1. Pcca BiGaO3(001) on Fm-3m ZrO2(110): ML-r2SCAN+rVV10 with HSE06 band edges hole barrier from the film into the substrate 0.6 eV
2. stannite-type Ag2ZnSnS4(001)/rhombohedral AlF3(01-12) heterostructure: ML-r2SCAN+rVV10 with HSE06 band edges hole barrier from the film into the substrate 7.0 eV
3. hexagonal CaTa4O11(10-12)/tetragonal Ba3TiS5(001) heterostructure: ML-r2SCAN+rVV10 with HSE06 band edges hole barrier from the film into the substrate -2.8 eV
4. orthorhombic CaSnO3(010)/cubic BN(110) heterostructure: ML-r2SCAN+rVV10 with HSE06 band edges hole barrier from the film into the substrate -1.2 eV
5. cubic ZnTe(100)/tetragonal CuInS2(110) heterostructure: ML-r2SCAN+rVV10 with HSE06 band edges hole barrier from the film into the substrate 0.4 eV
6. tetragonal SrHCl(001)/cubic SrTiO3(110) heterostructure: ML-r2SCAN+rVV10 with HSE06 band edges hole barrier from the film into the substrate 0.5 eV
7. cubic GaN(100)/CsCdF3(100) (Pm-3m) heterostructure, lattice match 2: ML-r2SCAN+rVV10 with HSE06 band edges hole barrier from the film into the substrate 2.9 eV
8. cubic AlAs(110)/mullite-type Bi2Al4O9(010) heterostructure: ML-r2SCAN+rVV10 with HSE06 band edges hole barrier from the film into the substrate 2.2 eV
9. Cmcm Ta3N5(001) on P-3m1 SnSe2(0001): ML-r2SCAN+rVV10 with HSE06 band edges hole barrier from the film into the substrate 0.7 eV
10. cubic BN(110)/triclinic HfZrO4(001) [baddeleyite (001)] heterostructure: ML-r2SCAN+rVV10 with HSE06 band edges hole barrier from the film into the substrate 1.2 eV
11. rhombohedral KTbS2(0001)/β-SiB3(110) heterostructure: ML-r2SCAN+rVV10 with HSE06 band edges (remark: 4f levels left out) hole barrier from the film into the substrate 0.9 eV
12. cubic CuI(100)/monoclinic NdSe2(100) heterostructure: ML-r2SCAN+rVV10 with HSE06 band edges (remark: 4f levels left out) hole barrier from the film into the substrate 0.2 eV
13. tetragonal SrS2(001)/chalcopyrite AgInTe2(110) heterostructure: ML-r2SCAN+rVV10 with HSE06 band edges hole barrier from the film into the substrate -0.3 eV
14. hexagonal Li3P(0001)/rhombohedral Al2O3(01-12) heterostructure: ML-r2SCAN+rVV10 with HSE06 band edges hole barrier from the film into the substrate 3.7 eV
15. P213 RuSi(110) on P63/mmc MoTe2(0001): ML-r2SCAN+rVV10 with HSE06 band edges hole barrier from the film into the substrate 0.5 eV
16. Pnnm FeSe2(010) on P63mc CdS(11-20): ML-r2SCAN+rVV10 with HSE06 band edges hole barrier from the film into the substrate 1.2 eV
17. trigonal GeO2(10-11)/tetragonal CuInSe2(110) heterostructure: ML-r2SCAN+rVV10 with HSE06 band edges hole barrier from the film into the substrate -3.3 eV
18. tetragonal WO3(001)/tetragonal Ga2Te5(100) heterostructure: ML-r2SCAN+rVV10 with HSE06 band edges hole barrier from the film into the substrate -2.1 eV
19. tetragonal TmOI(001)/monoclinic Sc2Si2O7(010) heterostructure: ML-r2SCAN+rVV10 with HSE06 band edges (remark: 4f levels left out) hole barrier from the film into the substrate 0.3 eV
20. R-3 Y6WO12(11-20) on P42/nmc ZrO2(101): ML-r2SCAN+rVV10 with HSE06 band edges hole barrier from the film into the substrate 1.4 eV
21. SiC(110) (F-43m)/cubic Ge(111) heterostructure: ML-r2SCAN+rVV10 with HSE06 band edges hole barrier from the film into the substrate -1.7 eV
22. I41/a CaZnF4(101) on Fd-3m Si(110), fit 2: ML-r2SCAN+rVV10 with HSE06 band edges hole barrier from the film into the substrate -5.1 eV
23. SiC(111)B (F-43m)/monoclinic MnPS3(001) heterostructure: ML-r2SCAN+rVV10 with HSE06 band edges hole barrier from the film into the substrate 1.1 eV
24. high-temperature BaGeO3(001)/rhombohedral Sr3P2O8(01-12) heterostructure: ML-r2SCAN+rVV10 with HSE06 band edges hole barrier from the film into the substrate 0.1 eV